MnCuRh2O8 in P4/nmm was studied in ML-r2SCAN+U, where its Im ε<sub>inter</sub> at ħω = 1.5 eV equals 8. C on O's site in Li5Pr4Hf4O16F in I-4 was studied in ML-r2SCAN with HSE06 band edges (remark: further charges may be stable; 4f levels left out), where its (0/-) charge transition level below the CBM equals 2.8 eV. Within ML-r2SCAN+rVV10 and r2SCAN, PdInAgSe<sub>4</sub> in I-4, No. 82 is found to have a hydrostatic piezoelectric strain coefficient (magnitude) of 0.2 pC/N. Within ML-r²SCAN, Sn<sub>10</sub>Ga<sub>2</sub>Mn<sub>3</sub>Y<sub>12</sub> in C2/c, No. 15 is found to have an unscreened intraband plasma energy of 1.5 eV. Within ML-r2SCAN+rVV10, amorphous yttrium scandium oxide (Y<sub>0.82</sub>Sc<sub>0.18</sub>O<sub>1.5</sub>) (remark: a learned potential made the glass) is found to have an average cation coordination number of 6.0. Within ML-r²SCAN, Sc<sub>3</sub>Ni<sub>3</sub>Mn<sub>2</sub> in Pmmm, No. 47 is found to have a cohesion energy of 4.4 eV atom⁻¹. ZnCaRuO4 in I4mm was studied in ML-r²SCAN, where its elastic constant C<sub>44</sub> equals 59 GPa. Ga<sub>2</sub>UAs<sub>2</sub> in P4/nmm, No. 129 was studied in ML-r²SCAN, where its resistivity × MFP along the best axis equals 21 ×10⁻¹⁶ Ω m².